Estimates, from a fitted model

Each compound, then its ML-estimated bandgap [eV]
Al0.544In0.13Ga0.23B0.096N | 4.0
K2Tb2Al2O7 | 5.5
GaAs0.74Sb0.26 | 0.9
KSiSbS5 | 2.5
Tl0.9K2.1AsSe3 | 1.9
Zn0.1In0.9S | 1.8
Ge2Bi2SeS4 (space group R-3m) | 1.0
tetragonal Ba2TiO3F2 (space group P4/nmm) | 3.5
Nd3BiSeSO4 | 1.8
Ba2Ca2B4S10 | 3.3
Cs3Nb2AsS11 | 2.0
Al0.7B0.3N | 5.9
Ag2GeO3 | 2.0
Ba3SnSb2Se5.6S2.4 | 1.3
SiS0.2O1.8 | 7.0
BaHgGeS4 | 3.1
cubic NaTaWO6 (space group Fd-3m) | 3.6
MgTiSe3 | 0.69
Ba2CdSeO6 | 3.1
HgGdTlSe3 | 1.7
CsAl5Cd4Te12 | 2.2
KB3As2S10 | 2.8
CdAlCl4 | 4.4
TlInO0.08Te1.92 | 0.78
Tl2Sn(SbSe3)2 | 0.9
Ca0.12Pb0.88Se | 0.49
CrAg2S4 | 0.9
As4Fe2O13 (space group P21/c) | 2.6
Rb2ZnC4N4 (space group P21/c) | 6.9
Rb6ZnTe4 | 2.7
Mn3I2O8 (space group I41/a) | 3.2
Li3LaCdTe2Br4 | 2.9